Approximate values from a learned model for known or invented materials (not calculations)

Within ML-DFT (r2SCAN), the (10-1) surface of Na5TiAs3 (space group P21/c) is found to have an ionisation energy of 3.03 eV.
MgNaSb (space group P4/nmm, No. 129) was studied in ML-r²SCAN+rVV10, where its hole mass equals 0.55 mₑ.